{"compound": "Sc3Ag2Au", "space_group": "No. 65", "method": "ML-r²SCAN", "ρλ [×10⁻¹⁶ Ω m²]": 11.4}